{"formula": "RuSbAs", "sg": "P2_1/c", "xc": "ML-r2SCAN+rVV10", "ΔE_f [eV/atom]": -0.34}
{"formula": "Be2Fe6N", "sg": "Fm-3m", "xc": "ML-r2SCAN, quasi-harmonic to first order", "mean linear thermal expansion coefficient at 300 K from r2SCAN [ppm/K]": 10.4}